Surrogate-model predictions

wurtzite gallium(III) nitride in P63mc, hexagonal, K-Cl pair (K_i–Cl_N) | estimated HSE06 hybrid DFT | binding energy of the complex (positive = bound) for Cl_N^•• + K_i^• → (Cl_N–K_i)^•••: -0.89 eV
4H-SiC in P63mc, Sc on Si's site next to interstitial Cl | ML-predicted HSE06 hybrid DFT | binding energy of the complex (positive = bound) for Sc_Si^× + Cl_i^• → (Sc_Si–Cl_i)^•: 0.97 eV